Rough figures, taken from calculations and perturbed at random.

This section concerns B-doped a-Co0.50Si0.50/Si contact sample 4 (dopant on Si site 3, layer 1, coordination: 3 Co + 2 Si), whose shift of the electron barrier in approximate r²SCAN (Ansatz, on VASP's structure) is 0.1 eV.
According to approximate r²SCAN (VASP, relaxed, k points: 4), the shift of the electron barrier for the arsenic dopant replacing silicon at site 1 of atomic plane 3 (coordinated by 4 Si) at the interface between silicon and amorphous Ti0.33Si0.67, sample 1 equals -0.4 eV.
Within the approximate HSE06 with spin–orbit coupling approximation, the shift of the electron barrier for the phosphorus dopant replacing silicon at site 1 of atomic plane 1 (coordinated by 4 Si) at the interface between silicon and amorphous Ti0.33Si0.67, sample 3 takes the value -0.31 eV.
The value we adopt for the approximate HSE06 with spin–orbit coupling shift of the electron barrier of the amorphous Ni0.50Si0.50 contact to Si with P substituted for Si at film site 4 (neighbours: 6 Ni, sample 2) is about 0.19 eV.
According to approximate r²SCAN (VASP, unrelaxed, k points: 4), the shift of the electron barrier for Al for Si in plane 3 (site 1, with 4 Si as neighbours) at a contact of amorphous Ti0.50Si0.50 on Si, sample 11 equals 0.18 eV.
The shift of the electron barrier obtained with approximate HSE06 with spin–orbit coupling for the antimony dopant replacing silicon at site 4 of atomic plane 3 (coordinated by 4 Si) at the interface between silicon and amorphous Ti0.50Si0.50, sample 14 is -0.19 eV.
Estimated shift of the electron barrier for Se for Si in plane 5 (site 8, with 4 Si as neighbours) at a contact of amorphous Ti0.50Si0.50 on Si, wide sample 1 (approximate HSE06 (VASP, unrelaxed)): -0.4 eV.
